ML-DFT-HSE06 predicts that an antimony-on-germanium substitution in CuGePS (space group No. 160) (remark: further charges may be stable) has a (1+/0) level relative to the valence band maximum of 0.39 eV. ML-DFT-r2SCAN predicts that Tm2Rh3In (space group P-3m1) (remark: 4f levels left out) has an estimated energy gap of 0.00 eV. ML-DFT-r2SCAN gives CaAu3 (space group No. 194) an estimated energy gap of 0.00 eV. ML-HSE06+SOC predicts that the Ge/AlGaAs (Al fraction 0.6875) interface on Si0.75Ge0.25(001) (remark: this method failed a lab check) has a hole barrier from Ge into Al0.6875Ga0.3125As of 1.03 eV. ML-r²SCAN+rVV10 gives monolayer WSi2N4 on Ni(111) an unrelaxed work of separation W_sep of 0.51 J m-2. ML-DFT-HSE06 gives the (001) surface plane of Rb2GeO3 (space group No. 19) (from the bulk band edges) a valence band maximum below the vacuum level of 4.98 eV. ML-DFT-r2SCAN predicts that PtTi3OsIr3Sb4 (space group No. 160) has an electrical resistivity at 300 K of 109 μΩ-cm. ML-r²SCAN+rVV10 gives bilayer CuF(OH) (remark: this method failed a lab check) an ideal work of separation of 0.862 J m-2. ML-DFT-r2SCAN gives the HfRu/β-Ga2O3 (100) interface an interfacial energy of -1.83 J m-2. ML-DFT-r2SCAN predicts that Ca2ScAlGa6O14 (space group Pnma) has an estimated energy gap of 3.94 eV. ML-r²SCAN+U gives Ba2Mn2B4Se5O5 (space group No. 2) a me* of 1.99 m₀. ML-r²SCAN+rVV10 with HSE06 band edges predicts that a film of α-Pt2Si (100) on cubic ScPdSb (100) (remark: this method failed a lab check) has a Schottky barrier to the conduction band of 0.46 eV. ML-DFT-r2SCAN predicts that a-W83Au6B11 (remark: a learned potential made the glass) has a material density of 16.65 g cm⁻³. ML-DFT-r2SCAN predicts that the HfGe2/Cd2SeTe (110) interface has an interfacial energy of 0.31 J m-2. ML-r²SCAN with HSE06's shift gives melt-quenched amorphous 65.8La2O3·14.4Al2O3·19.8WO3 (remark: a learned potential made the glass; this method failed a lab check) an estimated Tauc gap of 4.52 eV. ML-r²SCAN+U and HSE06 gives Zn31NiO32 (space group No. 7) a high-frequency dielectric constant of 3.84.